Properties predicted by machine learning for known or invented materials (not first-principles results):

Calculations on single-layer TiS3 in contact with Ti2CCl2 with ML-r2SCAN+rVV10 yield a rigid work of separation of 0.28 J m⁻².